Machine-learning estimates, not calculations

ML-hybrid DFT (HSE06) run on ferroelectric orthorhombic HfO2, Mg_{Hf}-Br_{O} complex (remark: shallow levels aren't counted) finished: (+1/-1) level's depth below the conduction band minimum = 4.67 eV
surrogate hybrid DFT (HSE06) run on hexagonal La2O3 (P-3m1), Cd on La's site next to Hf on La's site (remark: shallow levels aren't counted) finished: (0/-2) level's depth below the conduction band minimum = 0.42 eV